Machine-learning estimates, not calculations

* MgO, complex formed by interstitial cobalt and tin on the magnesium site: surrogate DFT-HSE06 (remark: shallow levels aren't counted) transition level below conduction band (+4/+3) 4.36 eV
* rutile O2Sn [P42/mnm, #136], complex formed by rhenium on the tin site and magnesium on the tin site: ML-predicted DFT-HSE06 (remark: shallow levels aren't counted) transition level below conduction band (+1/0) 0.33 eV
* monoclinic HfO2 [P21/c], C on Hf's site next to Sn on Hf's site: surrogate DFT-HSE06 (remark: shallow levels aren't counted) transition level below conduction band (+3/+2) 5.39 eV
* cubic C [Fd-3m, #227], complex formed by substitutional gallium and substitutional boron: ML-DFT-HSE06 (remark: shallow levels aren't counted) transition level below conduction band (+1/0) 5.17 eV
* zircon-type HfO4Si, complex formed by carbon on the silicon site and carbon on the silicon site: ML-DFT-HSE06 (remark: shallow levels aren't counted) transition level below conduction band (+1/0) 5.77 eV
* fluorite CaF2, complex formed by carbon on the calcium site and aluminum on the calcium site: ML-DFT-HSE06 (remark: shallow levels aren't counted) transition level below conduction band (-4/-5) 0.24 eV
* molybdenite (MoS2) [P63/mmc, #194], complex formed by nitrogen on the sulfur site and gallium on the molybdenum site: ML-predicted DFT-HSE06 (remark: shallow levels aren't counted) transition level below conduction band (-2/-3) 0.35 eV
* HfZrO4 [Pc], Ta on Hf's site next to interstitial Be, an ordered alloy: surrogate DFT-HSE06 (remark: shallow levels aren't counted) transition level below conduction band (0/-1) 0.78 eV
* α-quartz O2Si [P3221, #154], complex formed by interstitial nitrogen and antimony on the silicon site: ML-DFT-HSE06 (remark: shallow levels aren't counted) transition level below conduction band (+3/+2) 7.69 eV
* cubic BN [F-43m, #216], complex formed by magnesium on the boron site and copper on the boron site: ML-estimated DFT-HSE06 (remark: shallow levels aren't counted) transition level below conduction band (-1/-2) 3.59 eV
* rhombohedral LaAlO3 [R-3c], B on La's site next to interstitial Ni: surrogate DFT-HSE06 (remark: shallow levels aren't counted) transition level below conduction band (+1/0) 2.02 eV
* bixbyite In2O3 [Ia-3, #206], complex formed by an indium self-interstitial and silicon on the oxygen site: surrogate DFT-HSE06 (remark: shallow levels aren't counted) transition level below conduction band (+7/+5) 1.51 eV
* m-O2Zr, complex formed by an oxygen self-interstitial and lanthanum on the zirconium site: ML-predicted DFT-HSE06 (remark: shallow levels aren't counted) transition level below conduction band (+2/+1) 4.65 eV
* wurtzite ZnO [P63mc], Mo on Zn's site next to N on O's site: ML-estimated DFT-HSE06 (remark: shallow levels aren't counted) transition level below conduction band (+2/+1) 1.23 eV
* 3C-CSi [F-43m, #216], complex formed by nitrogen on the carbon site and silver on the carbon site: estimated DFT-HSE06 (remark: shallow levels aren't counted) transition level below conduction band (+2/+1) 1.81 eV
* beta-N4Si3, complex formed by interstitial manganese and tin on the silicon site: ML-estimated DFT-HSE06 (remark: shallow levels aren't counted) transition level below conduction band (+3/+2) 5.69 eV
* alpha-Al2O3 [R-3c, #167], complex formed by silicon on the aluminum site and iron on the aluminum site: ML-DFT-HSE06 (remark: shallow levels aren't counted) transition level below conduction band (0/-1) 1.13 eV
* monoclinic Ga2O3, complex formed by selenium on the oxygen site and carbon on the oxygen site: surrogate DFT-HSE06 (remark: shallow levels aren't counted) transition level below conduction band (+4/+2) 2.25 eV
* zinc-blende AlAs [F-43m], C on As's site next to Cu on Al's site: estimated DFT-HSE06 (remark: shallow levels aren't counted) transition level below conduction band (0/-1) 2.06 eV
* GaN, complex formed by a nitrogen self-interstitial and potassium on the gallium site: surrogate DFT-HSE06 (remark: shallow levels aren't counted) transition level below conduction band (+1/0) 1.77 eV
* cubic O3Y2 [Ia-3, #206], complex formed by fluorine on the oxygen site and chlorine on the oxygen site: ML-estimated DFT-HSE06 (remark: shallow levels aren't counted) transition level below conduction band (-1/-2) 0.15 eV
* ceria (CeO2) [Fm-3m, #225], complex formed by chlorine on the oxygen site and arsenic on the cerium site: surrogate DFT-HSE06 (remark: shallow levels aren't counted) transition level below conduction band (+4/+2) 3.02 eV
* zinc-blende ZnSe [F-43m], vacancy of Zn next to interstitial Se: ML-predicted DFT-HSE06 (remark: shallow levels aren't counted) transition level below conduction band (0/-1) 1.18 eV
* zinc blende SZn [F-43m, #216], complex formed by potassium on the zinc site and boron on the zinc site: ML-estimated DFT-HSE06 (remark: shallow levels aren't counted) transition level below conduction band (+2/0) 3.35 eV